Estimates for ideal, clean interfaces

BaHBr(001) with a BaAg2(011) overlayer by ML-estimated r2SCAN+rVV10 (remark: this method failed a lab check: work of separation) → work of separation W_sep 0.33 J/m²
ZnGeAs2(110) with a Fe(110) overlayer by ML-estimated r2SCAN+rVV10 (remark: this method failed a lab check: work of separation) → work of separation W_sep 2.55 J/m²